| Compound | Space group | Functional | Elastic constant C12 [GPa] |
|---|---|---|---|
| Cd4MgSe5 | I-4 | ML-r²SCAN+rVV10 and r²SCAN | 45 |
| Rb2PbCl6 | Fm-3m | ML-r²SCAN+rVV10 | 12 |
| La6Pt2Al | Immm | ML-r2SCAN | 36 |
| Ba2Au3In6 | P-62m | ML-r2SCAN | 42 |
| NiBa4 | P2/m | ML-r²SCAN+rVV10 | 4 |
| Ga3MgLaCa | Fmmm | ML-r2SCAN | 29 |
| InAl3La4Ge4S16 | P-1 | ML-r²SCAN+rVV10 | 23 |
| Pt4AsSi3 | Pm | ML-r2SCAN | 149 |
| Bi2Nb5Ti7P4 | P1 | ML-r2SCAN | 102 |
| Pt2Zn3AlSc2Sr2 | P-62m | ML-r2SCAN | 61 |
| AlB3N4 | P-43m | ML-r2SCAN | 179 |
| Ni5Cu4In12Y11 | Cmme | ML-r2SCAN | 54 |
| LaZn2 | P63/m | ML-r2SCAN | 39 |
| MnZn3S4 | P3m1 | ML-r²SCAN+rVV10 | 55 |
| Co3YP4 | Pm | ML-r2SCAN | 93 |
| WBi2Ba3O9 | P21 | ML-r2SCAN | 50 |
| PdTeI | P42/mmc | ML-r²SCAN+rVV10 | 19 |
| KRbAs2O6 | C2/c | ML-r2SCAN | 20 |
| In4MnCdS8 | P-4 | ML-r²SCAN+rVV10 | 28 |
| Li5P4O | I4 | ML-r2SCAN | 28 |
| Mg2Ru3La5 | I213 | ML-r2SCAN | 42 |
| CrAl2Te4 | P-3m1 | ML-r²SCAN+rVV10 | 27 |
| ScP5 | P21/m | ML-r2SCAN | 36 |
| EuCaSe2F | P4/nmm | ML-r2SCAN | 45 |